Estimated by a model fitted to DFT

crystal  symmetry  system  method  result
HfO2  Pca21  As on O's site next to Cd on Hf's site  ML-predicted HSE06  binding energy (positive if they attract) (As_O(-1) + Cd_Hf(-2) → As_O–Cd_Hf(-3)) -0.02 eV
wurtzite aluminum nitride  -  Mg replacing Al paired with Nb replacing Al  surrogate HSE06  binding energy (positive if they attract) (Mg_Al(-1) + Nb_Al(+1) → Mg_Al–Nb_Al(0)) 0.66 eV
α-germanium  -  substitutional Au dopant paired with a substitutional Si dopant  ML-estimated HSE06  binding energy (positive if they attract) (Au_Ge(-2) + Si_Ge(0) → Au_Ge–Si_Ge(-2)) -0.06 eV
β-gallium oxide  -  S replacing O paired with Sc replacing Ga  ML-estimated HSE06  binding energy (positive if they attract) (Fermi level at the host's own trapped hole's level) 0.24 eV
4H-silicon carbide  P63mc, hexagonal  Ca replacing Si paired with a native C interstitial  ML-estimated HSE06  binding energy (positive if they attract) (Fermi level at mid-gap) 2.41 eV
monoclinic zirconia  P21/c, monoclinic  Be replacing Zr paired with a native Zr interstitial  surrogate HSE06  binding energy (positive if they attract) (Be_Zr(-2) + Zr_i(0) → Be_Zr–Zr_i(-2)) 1.56 eV
c-silicon  -  substitutional P dopant paired with a Cr interstitial defect  estimated HSE06  binding energy (positive if they attract) (P_Si(+1) + Cr_i(0) → P_Si–Cr_i(+1)) 0.13 eV
zinc-blende GaAs  F-43m  Ga on As's site next to Ge on Ga's site  ML-predicted HSE06  binding energy (positive if they attract) (Fermi level at mid-gap) 1.12 eV
boron nitride  F-43m, cubic  C replacing N paired with Sc replacing B  ML-predicted HSE06  binding energy (positive if they attract) (between neutral defects) -0.01 eV
θ-alumina  C2/m, monoclinic  Be replacing Al paired with Ti replacing Al  estimated HSE06  binding energy (positive if they attract) (Be_Al(-1) + Ti_Al(0) → Be_Al–Ti_Al(-1)) 0.17 eV
ordered Hf0.5Zr0.5O2  Pc, monoclinic  S replacing O paired with Sc replacing Zr, compositionally ordered alloy  ML-HSE06  binding energy (positive if they attract) (S_O(+6) + Sc_Zr(+1) → S_O–Sc_Zr(+7)) 1.94 eV
quartz (silica)  P3221, trigonal  I replacing O paired with a Li interstitial defect  surrogate HSE06  binding energy (positive if they attract) (Fermi level at the valence band's top) -1.23 eV
wurtzite gallium nitride  P63mc, hexagonal  C replacing N paired with Zr replacing Ga  estimated HSE06  binding energy (positive if they attract) (between neutral defects) 2.91 eV
cubic diamond (carbon)  -  substitutional Sb dopant paired with a H interstitial defect  surrogate HSE06  binding energy (positive if they attract) (Sb_C(+1) + H_i(0) → Sb_C–H_i(+1)) -0.28 eV
bixbyite indium oxide  Ia-3, cubic  Cl replacing O paired with Ti replacing In  ML-predicted HSE06  binding energy (positive if they attract) (Cl_O(+1) + Ti_In(+1) → Cl_O–Ti_In(+2)) -0.38 eV